These calculated values have been blurred a little, so none is exact.

Approximate hybrid DFT (HSE06) | the silicon–lithium complex (Si(Ga)–Li(Ga)) in wurtzite gallium nitride (P6₃mc) | E_b (positive = bound) for Fermi energy at mid-gap | 1.0 eV
Our approximate hybrid DFT (HSE06) estimate of the E_b (positive = bound) for Ge(La)⁻¹ + Hᵢ⁻¹ ⇌ (Ge(La)-Hᵢ)⁻² for the hydrogen–germanium complex (Hᵢ–Ge(La)) in hexagonal lanthana (remark: the host may rearrange around Ge_La–H_i(-2)) is about 0.51 eV.
Method: approximate hybrid DFT (HSE06); property: E_b (positive = bound) for F(O)⁺¹ + In(Hf)⁰ ⇌ (F(O)-In(Hf))⁺¹; structure: the indium–fluorine complex (In(Hf)–F(O)) in monoclinic hafnia; value: 0.51 eV.
Modelling the titanium–strontium complex (Ti(Hf)–Sr(Hf)) in ordered Hf₀.₅Zr₀.₅O₂ (Pc, ordered arrangement of the alloy atoms) with approximate hybrid DFT (HSE06), one finds that the E_b (positive = bound) for Sr(Hf)⁻² + Ti(Hf)⁻² ⇌ (Sr(Hf)-Ti(Hf))⁻⁴ is about -0.39 eV.
Within approximate DFT (r2SCAN), the E_b (positive = bound) for Fe(Ga)⁰ + Zr(Ga)⁺¹ ⇌ (Fe(Ga)-Zr(Ga))⁺¹ for the zirconium–iron complex (Zr(Ga)–Fe(Ga)) in beta-gallium(III) oxide (C2/m) comes to 0.31 eV.
Within the approximate DFT (r2SCAN) approximation, the E_b (positive = bound) for C(N)⁺¹ + C(N)⁺¹ ⇌ (C(N)-C(N))⁺² for the carbon–carbon complex (C(N)–C(N)) in sinoite (disilicon dinitride oxide) takes the value -0.06 eV.
For the oxygen–boron complex (O(As)–B(Ga)) in ZB gallium arsenide, we find the approximate hybrid DFT (HSE06) E_b (positive = bound) for Fermi energy at the valence band edge to be 0.1 eV.
The approximate DFT (r2SCAN) number for the E_b (positive = bound) for Be(B)⁰ + C(N)⁰ ⇌ (Be(B)-C(N))⁰ of Be on B's site next to C on N's site in h-BN (P63/mmc) is about 0.47 eV.
